Estimated by a model fitted to DFT

estimated r²SCAN+rVV10 gives a Fd-3m ScNi2 (111)/R-3m Pt2Te3 (0001) stack a work of separation of 1.96 J/m². estimated r²SCAN+rVV10 predicts that a Fm-3m NaI (110)/F-43m InSb (100) stack has a work of separation of 0.37 J/m². estimated r²SCAN+rVV10 gives Fm-3m NaCl(100) on I4/mmm Rb2HgO2(001) a work of separation of 0.26 J/m². estimated r²SCAN+rVV10 predicts that a P21/m TaS3 (10-1)/I4/mmm HfH2 (112) stack has a work of separation of 2.25 J/m². estimated r²SCAN+rVV10 predicts that Fm-3m Pd(100) on Pm-3n V3Sn(100) has a work of separation of 4.44 J/m². estimated r²SCAN+rVV10 predicts that Pnma IrGe(001) on Pnma PtGe(011) has a work of separation of 3.09 J/m². estimated r²SCAN+rVV10 gives a R-3c NdAlO3 (10-14)/P-4m2 CdZnTe2 (100) [zincblende (110)] stack a work of separation of 0.65 J/m². estimated r²SCAN+rVV10 gives a P4/mmm CuAu (101)/P-3m1 Sc2C (0001) stack a work of separation of 3.37 J/m². estimated r²SCAN+rVV10 predicts that a Pm-3m Fe4N (100)/F-43m LiAlSi (100) stack (remark: this method failed a lab check: work of separation) has a work of separation of 3.27 J/m². estimated r²SCAN+rVV10 gives a Pm-3m TiRe (111)/I-4 Ni3P (110) stack a work of separation of 4.53 J/m². estimated r²SCAN+rVV10 predicts that a Fm-3m YB12 (100)/P-4m2 Si3Ge (112) [diamond structure (110)] stack (remark: this method failed a lab check: work of separation) has a work of separation of 2.4 J/m². estimated r²SCAN+rVV10 gives a Pnma LaScO3 (001)/Fm-3m NaCl (110) stack a work of separation of 0.91 J/m². estimated r²SCAN+rVV10 predicts that a R-3m PdCoO2 (01-12)/R-3c Ni3C (01-12) stack has a work of separation of 2.66 J/m². estimated r²SCAN+rVV10 predicts that a Pmmm KAuO2 (011)/Pbcm PbO (100) stack has a work of separation of 0.35 J/m². estimated r²SCAN+rVV10 gives I4/m Zr5Te4(100) on I-42d CuGaSe2(110) (remark: this method failed a lab check: work of separation) a work of separation of 0.9 J/m². estimated r²SCAN+rVV10 predicts that the Li (110)/fluorite-type SrF2 (111) interface (remark: this method failed a lab check: a work of adhesion's change between two substrates) has a work of separation of 0.52 J/m². estimated r²SCAN+rVV10 predicts that an I4/mcm Mo2B (001)/P63/mmc Tm (10-10) stack has a work of separation of 3.78 J/m². estimated r²SCAN+rVV10 predicts that a Fd-3m LaPt2 (110)/Fd-3m Si (110) stack (remark: this method failed a lab check: work of separation) has a work of separation of 2.98 J/m². estimated r²SCAN+rVV10 gives the Re (0001)/Ti-terminated 211 MAX-type Ti2AlN (0001) interface (remark: this method has passed no lab check, and failed one on pairs that react) a work of separation of 5.55 J/m². estimated r²SCAN+rVV10 predicts that a Pm-3m LaAlO3 (110)/I4/mcm Ba3SiO5 (112) stack has a work of separation of 0.69 J/m². estimated r²SCAN+rVV10 predicts that a P63/mmc Li3As (10-10)/I-4 ZnGa2S4 (100) stack has a work of separation of 0.4 J/m². estimated r²SCAN+rVV10 gives a Pm-3m ScAl3 (100)/R-3m RbNdSe2 (10-11) stack (remark: this method failed a lab check: work of separation) a work of separation of 0.7 J/m². estimated r²SCAN+rVV10 predicts that a Fm-3m Li2S (110)/R3m BaTiO3 (11-20) stack has a work of separation of 1.24 J/m². estimated r²SCAN+rVV10 gives a Pnma IrSi (101)/Fddd InOF (101) stack (remark: this method failed a lab check: work of separation) a work of separation of 1.14 J/m². estimated r²SCAN+rVV10 gives Pnma Ni3B(010) on R-3m Ba3V2O8(0001) (remark: this method failed a lab check: work of separation) a work of separation of 1.04 J/m². estimated r²SCAN+rVV10 gives a Fm-3m Au (100)/C2/m Ni3Sn4 (100) stack a work of separation of 2.48 J/m². estimated r²SCAN+rVV10 gives Pb(001) on Si-ended Ti3SiC2(0001) (312 MAX structure) (remark: this method has passed no lab check, and failed one on pairs that react) a work of separation of 1.1 J/m². estimated r²SCAN+rVV10 predicts that a Cmc21 Si2N2O (110)/Pna21 ZnSiN2 (010) stack has a work of separation of 3.81 J/m². estimated r²SCAN+rVV10 gives a Pm-3m AuZn (110)/P-3m1 MgO2H2 (0001) stack (remark: this method failed a lab check: work of separation) a work of separation of 0.45 J/m². estimated r²SCAN+rVV10 gives I4/mcm Mo5Ge3(110) on P6222 NbGe2(10-10) a work of separation of 3.51 J/m². estimated r²SCAN+rVV10 gives an I4/mmm WSi2 (110)/R-3m Ti5Al2C3 (0001) stack a work of separation of 4.77 J/m². estimated r²SCAN+rVV10 predicts that a Pbam Ti9Se2 (010)/P6/mmm YSi2 (11-20) stack has a work of separation of 1.92 J/m².